Machine-learning estimates, not calculations

Within ML-r²SCAN+rVV10, the Ta(110)–orthorhombic perovskite-type LaInO3(010) interface (remark: this method failed a lab check: a work of adhesion's change between two substrates) is found to have a work of separation of 3.58 J/m^2. Within ML-r²SCAN+rVV10, Fm-3m Pb(100) on C2/c SrAl4O7(110) (remark: this method failed a lab check: work of separation) is found to have a work of separation of 0.8 J/m^2. Nb(100) (Im-3m)/Gd2BiO2(103) (I4/mmm) was studied in ML-r²SCAN+rVV10, where its work of separation equals 2.73 J/m^2. Within ML-r²SCAN+rVV10, Pm-3m VIr3(111) on F-43m ZnS(110) (remark: this method failed a lab check: work of separation) is found to have a work of separation of 1.83 J/m^2. Within ML-r²SCAN+rVV10, NbSe2(0001) (P6_3/mmc)/PtGe2(110) (Pnnm) is found to have a work of separation of 0.62 J/m^2. Within ML-r²SCAN+rVV10, Cr2AlC(0001) (P6_3/mmc)/YCo5(0001) (P6/mmm) is found to have a work of separation of 5.31 J/m^2. P6/mmm MgB2(10-11) on P63/mmc ZrNi3(0001) was studied in ML-r²SCAN+rVV10, where its work of separation equals 3.61 J/m^2. the Ca(001)–Re-terminated rhenium diboride-type ReB2(0001) interface was studied in ML-r²SCAN+rVV10 (remark: this method has passed no lab check, and failed one on pairs that react), where its work of separation equals 2.31 J/m^2. CaP(10-10) (P-62m)/BaSe3(101) (P-42_1m) was studied in ML-r²SCAN+rVV10, where its work of separation equals 1.19 J/m^2. Within ML-r²SCAN+rVV10, Si2N2O(010) (Cmc2_1)/AlAsO4(0001) (P3_121) is found to have a work of separation of 2.24 J/m^2. Within ML-r²SCAN+rVV10, LaB6(111) (Pm-3m)/MoSe2(0001) (P6_3/mmc) (remark: this method failed a lab check: work of separation) is found to have a work of separation of 0.45 J/m^2. C2/m NbSb2(20-1) on P42/mnm RuO2(100) was studied in ML-r²SCAN+rVV10, where its work of separation equals 1.57 J/m^2.